ML estimates for known or invented materials

We ran ML-r²SCAN on Ca4 Ge1 Si1 (No. 166) and found that its mean lattice thermal conductivity with one isotope of each element at 300 K by the Boltzmann equation in r2SCAN is 5.2 W/(m K).

When B5 In3 O12 Ti1 Zn1 (No. 167) is calculated with ML-r2SCAN+rVV10, the mean electron effective mass is 5.1 electron masses.